| Compound | Symmetry | System | Functional | Remark | E_vac − E_VBM [eV] |
|---|---|---|---|---|---|
| Cs1 Li1 O1 | P4/nmm | (103) facet, from the bulk band edges | ML-DFT-r2SCAN | - | 2.4 |
| Ni1 O6 Sb2 | P-31m | (2-1-12) facet, from the bulk band edges | ML-r2SCAN+U | - | 8.0 |
| Cs1 Hf1 Na1 Te3 | C2/c | (100) facet, from the bulk band edges | ML-r2SCAN+rVV10 | - | 3.2 |
| La4SnO8 | C2/m | (31-2) surface, from the bulk band edges | ML-DFT-HSE06 | - | 6.2 |
| Fe1 Mn1 O6 Y2 | P2_1/c | (10-1) facet, from the bulk band edges | ML-DFT-HSE06 | - | 5.5 |
| Bi3 Hf2 O13 Y3 | P2_13 | (201) facet, from the bulk band edges | ML-DFT-r2SCAN | - | 5.9 |
| Fr1 H4 Y1 | Pnma | (001) facet, from the bulk band edges | ML-DFT-HSE06 | - | 4.6 |
| Ga2 O3 | R-3c | (01-15) facet, from the bulk band edges | ML-DFT-r2SCAN | - | 8.2 |
| Ag2 Ba1 Hf1 S4 | I222 | (001) facet, from the bulk band edges | ML-r2SCAN+rVV10 | - | 5.0 |
| Cd2 O1 Te1 | I-42d | (001) facet, from the bulk band edges | ML-DFT-HSE06 | - | 5.6 |
| Ag1 O1 Se1 Y1 | P4/nmm | (100) facet, from the bulk band edges | ML-DFT-HSE06 | - | 5.0 |
| O4 Sr1 W1 | I4_1/a | (112) facet, from the bulk band edges | ML-DFT-r2SCAN | - | 7.7 |
| Al1 K6 Na3 Sb4 | P6_3/mmc | (11-20) facet, from the bulk band edges | ML-r2SCAN+rVV10 | - | 2.5 |
| Li2 S3 Y1 | P-1 | (011) facet, from the bulk band edges | ML-DFT-HSE06 | - | 5.9 |
| Mg1 Nb4 O32 Sr23 | Cm | (023) facet, from the bulk band edges | ML-DFT-HSE06 | - | 2.6 |
| Ag1 F4 Pd1 | C2/m | (001) facet, from the bulk band edges | ML-DFT-r2SCAN | - | 6.7 |
| ordered Li2HfW0.125Mo0.875O6 | R3 | (0001) facet, from the bulk band edges | ML-r2SCAN+U | - | 7.5 |
| As1 Ce1 Te1 | Pnma | (001) facet, from the bulk band edges | ML-r2SCAN+rVV10 | - | 4.5 |
| Br2 Sr1 | Pnma | (100) facet, from the bulk band edges | ML-DFT-HSE06 | - | 7.9 |
| LaCl3 | P63/m | (11-20) surface, from the bulk band edges | ML-r2SCAN+rVV10 | - | 8.3 |
| CuIn2O4 | Imma | (001) surface, from the bulk band edges | ML-DFT-HSE06 | - | 7.7 |
| O3 Pd1 Sr2 | Immm | (001) facet, from the bulk band edges | ML-r2SCAN+U | - | 3.1 |
| O7 Si2 Sr1 Zr1 | P2_1/c | (010) facet, from the bulk band edges | ML-DFT-HSE06 | - | 7.0 |
| Li1 Nd1 Te2 | R-3m | (0001) facet, from the bulk band edges | ML-DFT-HSE06 | 4f levels left out | 4.6 |